Machine-learning estimates, not calculations

[ML-predicted r2SCAN+rVV10] P21/m MoTe2(001) on P42/mnm MgF2(101) (remark: this method failed a lab check: work of separation): ideal work of separation = 0.22 J/m2
[ML-predicted r2SCAN+rVV10] rhombohedral RbTbSe2(10-14) with an orthorhombic Ag3Sn(001) overlayer (remark: this method failed a lab check: work of separation): ideal work of separation = 0.55 J/m2
[ML-predicted r2SCAN+rVV10] trigonal AgScSe2(10-14) with a wurtzite CuI(10-10) overlayer: ideal work of separation = 0.31 J/m2
[ML-predicted r2SCAN+rVV10] Pnma GeSe(001) on Fm-3m Rb2S(110): ideal work of separation = 0.59 J/m2
[ML-predicted r2SCAN+rVV10] monoclinic TaSe3(001) with a hexagonal NbAu2(10-11) overlayer: ideal work of separation = 1.42 J/m2
[ML-predicted r2SCAN+rVV10] marcasite-type OsSb2(110) with an orthorhombic InI(001) overlayer: ideal work of separation = 0.81 J/m2
[ML-predicted r2SCAN+rVV10] Pm-3m MgPd(111) on Fd-3m TiW(100) [bcc (100)]: ideal work of separation = 3.6 J/m2
[ML-predicted r2SCAN+rVV10] orthorhombic CoGe2(201) with a cubic LuS(100) overlayer: ideal work of separation = 2.03 J/m2